Machine-learning estimates, not calculations

At the surrogate r2SCAN meta-GGA level, W migration by the interstitial mechanism in HfO2 (space group P21/c) (monoclinic, charge +4) shows a migration barrier of 2.56 eV.

According to estimated r2SCAN meta-GGA, migration of the Ni$_\text{C}$–v$_\text{C}$ pair in 3C-SiC (q=+2) has a migration barrier of 5.82 eV.

According to estimated HSE06 hybrid DFT, Be diffusing interstitially in tetragonal SnO (q=0) has a migration barrier of 0.85 eV.

At the ML-HSE06 hybrid DFT level, P migration by the interstitial mechanism in TiO2 (space group P42/mnm) (rutile, charge -1) shows a migration barrier of 1.19 eV.